These calculated values have been blurred a little, so none is exact

{"compound": "elemental silicon", "system": "Au_Si–C_Si", "method": "approximate HSE06 hybrid DFT", "binding energy Eb for neutral defects (> 0 is attractive) [eV]": 0.69}
{"compound": "monoclinic hafnium dioxide", "system": "N_O–Sr_Hf", "method": "approximate HSE06 hybrid DFT", "remark": "N_O–Sr_Hf(0) has rearranged away from the named sites; the host may rearrange around N_O–Sr_Hf(0)", "binding energy Eb for (N_O–Sr_Hf)^× formed from N_O^•• + Sr_Hf′′ (> 0 is attractive) [eV]": 1.74}
{"compound": "hafnium zirconate", "space_group": "Pc", "system": "N_O–Sr_Hf, chemically ordered alloy", "method": "approximate HSE06 hybrid DFT", "binding energy Eb for (N_O–Sr_Hf)^•• formed from N_O^•••• + Sr_Hf′′ (> 0 is attractive) [eV]": 2.6}